Estimates for ideal, clean interfaces

| crystal | theory | remark | work of separation [J/m2] |
|---|---|---|---|
| film of C49 ZrSi2(001) on trigonal La2O3(01-11) | estimated r2SCAN+rVV10 | this method failed a lab check: work of separation | 1.4 |
| film of orthorhombic Cu2GeTe3(101) on cubic Cs2PtCl6(111) | estimated r2SCAN+rVV10 | this method failed a lab check: work of separation | 0.4 |
| film of cubic YPt3(110) on orthorhombic ScGe2(021) | estimated r2SCAN+rVV10 | - | 3.8 |
| P-3m1 HfTe2(0001) on C2/m Lu2Si2O7(110) | estimated r2SCAN+rVV10 | this method failed a lab check: work of separation | 0.4 |
| film of tetragonal Ti2N(110) on trigonal Ti2O(10-10) | estimated r2SCAN+rVV10 | - | 4.6 |
| R-3 La4Ti3O12(10-14) on Fm-3m MgSe(100) | estimated r2SCAN+rVV10 | - | 0.7 |
| film of orthorhombic Pd3S(110) on cubic BaF2(111) | estimated r2SCAN+rVV10 | this method failed a lab check: work of separation | 0.5 |
| film of L12 CuAu3(111) on trigonal GaAsO4(0001) | estimated r2SCAN+rVV10 | this method failed a lab check: work of separation | 1.2 |
| C2/m Sb2AsS2(20-1) on Pnma La2TiO5(001) | estimated r2SCAN+rVV10 | - | 0.7 |
| film of hexagonal YGa2(0001) on fcc Au(110) | estimated r2SCAN+rVV10 | - | 3.2 |
| P6222 TaGe2(10-10) on I4/m Zr5Te4(100) | estimated r2SCAN+rVV10 | - | 1.3 |
| film of bcc Li(100) on L12 CuAu3(111) | estimated r2SCAN+rVV10 | - | 2.3 |
| RhSi(110)/Rh(001) interface | estimated r2SCAN+rVV10 | this method has passed no lab check, and failed one on pairs that react | 4.3 |
| P63/mmc AlTi4N3(0001) on Pm-3m SrTiO3(110) | estimated r2SCAN+rVV10 | this method failed a lab check: work of separation | 2.8 |
| film of orthorhombic Hf3AlN(001) on α-BiTaO4(010) | estimated r2SCAN+rVV10 | this method failed a lab check: work of separation | 2 |
| P63/mmc V2AlC(0001) on F-43m BeTe(111)B | estimated r2SCAN+rVV10 | this method failed a lab check: work of separation | 2.1 |